Estimates from a network trained on simulations

Be2GaSbN4 [Pmn21]; ML-r2SCAN; directionally averaged lattice thermal conductivity κl at 300 K for a monoisotopic composition (Peierls–Boltzmann equation, r2SCAN) 32.2 W/(m K)
(TiO2)0.67(SrO)0.28(ZnO)0.05 glass; ML-r²SCAN with HSE06's shift (remark: a learned potential made the glass; this method failed a lab check); estimated optical band gap (Tauc) 4.33 eV
MgWO4(010) slab [C2/c, no. 15], from the bulk band edges; ML-r²SCAN+rVV10; E_vac − E_VBM 7.77 eV
Sr2AlSn2N5 [R3m, no. 160]; ML-r2SCAN; estimated band-gap energy 0.96 eV
In12Sb59S29 glass; ML-r²SCAN+rVV10 (remark: a learned potential made the glass); energy of formation ΔEf -0.12 eV atom⁻¹
(SiO2)0.491(La2O3)0.17(HfO2)0.339 glass; ML-r2SCAN (remark: a learned potential made the glass); DC dielectric constant 13.2
Sc3Sr on amorphous HfSiO4; ML-r2SCAN (remark: a learned potential made the glass; this method failed a lab check); WF_eff 3.60 eV
ScIr2 in contact with Si (110); ML-r2SCAN; areal energy density of the interface -0.52 J m-2
GaTaTe2 [Cm, no. 8]; ML-r²SCAN+rVV10; G 25.5 GPa
Cu2MoO4 [P-1, no. 2], Cu interstitial (Cu_i), growth conditions most conducive to defect formation; ML-r²SCAN with HSE06 band edges (remark: further charges may be stable); formation energy ΔEf with the Fermi level at the center of the bandgap 1.11 eV
ordered RbZn1.5Cd0.5Br1.25Cl3.75 [C2/c, no. 15]; ML-r²SCAN+rVV10 (remark: without LO-TO splitting); ω_max(Γ) 343 cm^-1
Ac4Zr3O12(010) slab [P-1, no. 2], from the bulk band edges; ML-r2SCAN; E_vac − E_VBM 5.67 eV
AlAs/Si0.5Ge0.375Sn0.125 on In0.3125Ga0.6875P(001); ML-HSE06 with spin–orbit coupling (remark: this method failed a lab check); band offset VBM(first layer) − VBM(second layer) -0.99 eV
Sc5Si3 in contact with N-terminated diamond (001); ML-r2SCAN; areal energy density of the interface 1.35 J m-2
TaNb12PbSi4Sr6 [P-6, no. 174]; ML-r2SCAN; G 30.1 GPa
La3Pr9Cu8Au16(01-12) slab [R-3m, no. 166]; ML-r2SCAN; work function 3.25 eV